Machine-learning estimates, not calculations

With ML-predicted HSE06, we obtain for a complex of Se at a Si site and an extra, interstitial Cu atom in diamond cubic Si a fixed-charge binding energy for Se_Si(+1) + Cu_i(+1) → Se_Si–Cu_i(+2) of -0.14 eV.
With ML-HSE06, we obtain for the I_O-V_O pair in polar orthorhombic HfO2 a binding energy of the -3 complex of 1.23 eV.
Calculations on the Cr interstitial paired with one Li atom in an interstitial position at nearest-neighbour distance in wurtzite GaN with surrogate HSE06 yield a binding energy for Cr_i(0) + Li_i(+1) → Cr_i–Li_i(+1) of 0.43 eV.
Calculations on a nearest-neighbor pair of substitutional Si on the O sublattice and Ge substituting for Ga in β-Ga2O3 with estimated HSE06 yield a binding energy (positive if they attract) (Ge_Ga(+1) + Si_O(-1) → Ge_Ga–Si_O(0)) of 0.96 eV.
With ML-estimated HSE06, we obtain for In on Al's site next to Li on Al's site in alpha-Al2O3 a binding energy for E_F pinned at mid-gap of 0.13 eV.
With ML-predicted HSE06, we obtain for the first-neighbour pair formed by substitutional Zn on the Si site and an interstitial K atom in α-quartz SiO2 a binding energy of the complex formed via Zn_Si(-2) + K_i(+1) → Zn_Si–K_i(-1) of 2.65 eV.